Rough figures, taken from calculations and perturbed at random.

The predicted VBM of the first layer relative to the second layer for the interface of Mg0.8125Zn0.1875Se with Zn0.125Cd0.875S0.5625Se0.4375, coherently strained to (110)-oriented InP, using approximate HSE06 + spin-orbit coupling, is -0.27 eV.
The approximate HSE06 + spin-orbit coupling functional places the VBM of the first layer relative to the second layer for InAs0.125P0.875/In0.875Ga0.125As on InP(001) at -0.4 eV.
The VBM of the first layer relative to the second layer obtained with approximate dielectric-dependent hybrid + spin-orbit coupling for the interface of YLuO3 with Na0.5K0.5NbO3, coherently strained to (001)-oriented GdScO3 is about 0.6 eV.
Property: VBM of the first layer relative to the second layer; system: YGaO3/Na0.5Ag0.5SbO3 on Na0.5Ag0.5SbO3(001); approximate dielectric-dependent hybrid + spin-orbit coupling value: -0.69 eV.
[approximate HSE06 + spin-orbit coupling] The VBM of the first layer relative to the second layer for Zn0.875Cd0.125Se/ZnSe0.875Te0.125 on GaAs(001) is -0.12 eV.
Checked the approximate HSE06 + spin-orbit coupling VBM of the first layer relative to the second layer for the interface of Ga0.125In0.875P with CdS, coherently strained to (110)-oriented In0.875Ga0.125P and got about 1.08 eV.
The approximate dielectric-dependent hybrid + spin-orbit coupling functional places the VBM of the first layer relative to the second layer for the interface of SrHfO3 with PbTi0.5Sn0.5O3, coherently strained to (001)-oriented Sr0.5Pb0.5Zr0.75Hf0.25O3 at -0.97 eV.
System: the interface of β-Ga1.75In0.25O3 with β-Ga2O3, coherently strained to (−201)-oriented β-In0.25Ga1.75O3 (remark: this method failed a lab check: barrier for holes); functional: approximate dielectric-dependent hybrid + spin-orbit coupling; VBM of the first layer relative to the second layer: -0.19 eV.
The entry for In0.125Al0.875As/In0.0625Ga0.9375As on In0.125Al0.875As(110) records the approximate HSE06 + spin-orbit coupling VBM of the first layer relative to the second layer as -0.72 eV.
The approximate HSE06 + spin-orbit coupling number for the VBM of the first layer relative to the second layer of the interface of GaSb with Ga0.8125Al0.1875Sb, coherently strained to (001)-oriented GaSb is 0.0 eV.
